Within ML-r2SCAN, Ca$_{2}$MgSe$_{3}$ (space group P$\bar{3}$m1, trigonal) is found to have a static ε$_{r}$ of 12.9.